Predictions of a model fitted to DFT for possibly hypothetical materials (not first-principles results):

We ran ML-r2SCAN+rVV10 on a film of Bi (0001) on TiO2-terminated SrTiO₃ (001) (remark: this method failed a lab check) and found that its W_sep is 0.4 J/m^2.
We ran ML-r2SCAN with HSE06 band edges on a carbon dopant on an oxygen site in hexagonal ZnO in No. 186 (under the most favorable growth conditions for the defect) (remark: further charges may be stable) and found that its defect formation energy E^f for a mid-gap Fermi level is 4.1 eV.
When F on S's site in Ca5Se4S in Immm is calculated with ML-DFT-HSE06 (remark: further charges may be stable), the transition level ε(+1/0) measured from the VBM is 2.9 eV.
We ran ML-r2SCAN on a learned potential's paths on Sc migration by the vacancy mechanism in ScYO3 in Pnma (charge: 3, path: the easiest) and found that its migration barrier E_m is 2.8 eV.
We ran ML-r2SCAN+rVV10 on a dilute Nb impurity in rhombohedral Sb in No. 166 and found that its solution energy E_sol (elemental solute reference) is 1.6 eV.
We ran ML-r2SCAN+rVV10 on orthorhombic Hg₂B₃S₃Cl₇ in No. 20 and found that its CBM effective mass is 1.0 m_0.
When a nitrogen dopant on an oxygen site in triclinic TeSe₃O in No. 1 (under the most favorable growth conditions for the defect) is calculated with ML-r2SCAN+rVV10 with HSE06 band edges (remark: further charges may be stable), the defect formation energy E^f for a mid-gap Fermi level is 2.2 eV.
When BiAuO2 in P21/c is calculated with ML-r2SCANh, the static dielectric constant κ is 19.